All values below are estimates from a machine-learned model of what the named method would give, not calculations or measurements. Some random noise has been added.

For the Ag-on-C substitution as a nearest neighbour of an interstitial N atom in C, the neutral-state binding energy expected from ML-predicted HSE06 is about 1.9 eV.
The binding energy (separated minus paired, all defects neutral) that ML-predicted HSE06 assigns to the nearest-neighbour pair of the Ni interstitial and one F atom in place of a host As atom in zinc-blende AlAs is 1.9 eV.
The ML-predicted HSE06 value of the pair binding strength (energy by which the neutral pair lies below its separate neutral constituents) for the 1NN complex of Te at a site normally held by As with P occupying one As site in GaAs is 0.51 eV.
The ML-predicted HSE06 prediction for the neutral-state binding energy of a single N atom replacing S and a single Hf adatom in adjacent positions in the monolayer MoS2 lattice is 2.37 eV.
Result for the first-neighbour pair formed by a vacant Si site and interstitial N in zircon, ZrSiO4, ML-predicted HSE06 level, pairing energy (isolated neutral defects minus neutral pair, positive if bound): about 8.1 eV.
Question: For N on the O sublattice immediately neighbouring P substituting for Sr in tetragonal SrTiO3, what is the neutral-state binding energy in ML-predicted HSE06? Answer: 2.5 eV.
